## Ca7CuB16Pt8O48 (R-3)
ML-DFT (r2SCAN) results
vibrational Helmholtz energy A_vib at 50 K: 101 meV per atom

## LaIn3GaCo12Cu2 (R32)
ML-DFT (r2SCAN) results
vibrational Helmholtz energy A_vib at 50 K: 30 meV per atom

## AsF4 (Fdd2)
ML-DFT (r2SCAN) results
vibrational Helmholtz energy A_vib at 50 K: 57 meV per atom

## GdGa2In (Fm-3m)
ML-DFT (r2SCAN) results
vibrational Helmholtz energy A_vib at 50 K: 19 meV per atom

## C8H20Cu3Cl2O14P4 (P-1)
ML-r2SCAN+rVV10 results
vibrational Helmholtz energy A_vib at 50 K: 184 meV per atom

## strontium peroxide (SrO2) (C2/c)
ML-DFT (r2SCAN) results
vibrational Helmholtz energy A_vib at 50 K: 54 meV per atom

## KBiSnI6 (P312)
ML-r2SCAN+rVV10 results
vibrational Helmholtz energy A_vib at 50 K: 10 meV per atom

## LiY3F10 (C222)
ML-DFT (r2SCAN) results
vibrational Helmholtz energy A_vib at 50 K: 51 meV per atom

## ZnSi23 (Pm-3n)
ML-DFT (r2SCAN) results
vibrational Helmholtz energy A_vib at 50 K: 58 meV per atom

## CaAgScF6 (P4_2nm)
ML-DFT (r2SCAN) results
vibrational Helmholtz energy A_vib at 50 K: 44 meV per atom

## CaHfSn2O7 (C2)
ML-DFT (r2SCAN) results
vibrational Helmholtz energy A_vib at 50 K: 65 meV per atom

## Al2Te2S (Cc)
ML-r2SCAN+rVV10 results
vibrational Helmholtz energy A_vib at 50 K: 37 meV per atom

## BaMnGe2S6 (C2/c)
ML-DFT (r2SCAN) results
vibrational Helmholtz energy A_vib at 50 K: 37 meV per atom

## RbInO2 (R-3m)
ML-DFT (r2SCAN) results
vibrational Helmholtz energy A_vib at 50 K: 46 meV per atom

## yttrium phosphide (YP) (Fm-3m)
ML-r2SCAN+rVV10 results
vibrational Helmholtz energy A_vib at 50 K: 38 meV per atom

## Gd2Cu(SO4)2(OH)4 (P2_1/c)
ML-DFT (r2SCAN) results
vibrational Helmholtz energy A_vib at 50 K: 127 meV per atom